Properties predicted by machine learning for possibly hypothetical materials (not first-principles results):

Ni2In3 on an InGaP2(001) substrate was studied in ML-r²SCAN with HSE06 band edges (remark: this method failed a lab check), where its n-type SBH equals 0.9 eV. Within ML-r²SCAN with HSE06 band edges, Fe on a β-Ga2O3(-201) substrate (remark: this method failed a lab check) is found to have an n-type SBH of 0.3 eV. VNi3 on a β-Ga2O3(010) substrate was studied in ML-r²SCAN with HSE06 band edges (remark: this method failed a lab check), where its n-type SBH equals 0.4 eV. Within ML-r²SCAN with HSE06 band edges, ErS on a diamond(111) substrate (remark: this method failed a lab check; 4f levels left out) is found to have an n-type SBH of 4.3 eV.